Estimates, from a fitted model

For each compound: ML-estimated electron effective mass [free electron masses]; ML-estimated thermal conductivity [W/(m K)]; ML-estimated dielectric constant
Cl3Fe3I19Tl12 is 5.4 0.359 12